ML-r2SCAN+rVV10 gives the YVO4 (100) (zircon type)–Ru (0001) interface (remark: this method failed a lab check) a reversible work per unit area to separate the interface into two free surfaces of 1.08 J/m^2.

ML-r2SCAN+rVV10 gives the Ta-ended Ta2AlC (0001) (211 MAX type)–AgMg (110) interface (remark: this method failed a lab check) a reversible work per unit area to separate the interface into two free surfaces of 3.21 J/m^2.

ML-r2SCAN+rVV10 predicts that the Sn-ended CaSnO3 (010) (orthorhombic perovskite type)–Na (110) interface (remark: this method failed a lab check) has a reversible work per unit area to separate the interface into two free surfaces of 1.62 J/m^2.

ML-r2SCAN+rVV10 predicts that the Nb2O5 (111) (B-type pentoxide type)–Ba (110) interface (remark: this method failed a lab check) has a reversible work per unit area to separate the interface into two free surfaces of 2.08 J/m^2.